Ta3Ge (P4/mmm), (212) slab / ML-r2SCAN / work function: 4.07 eV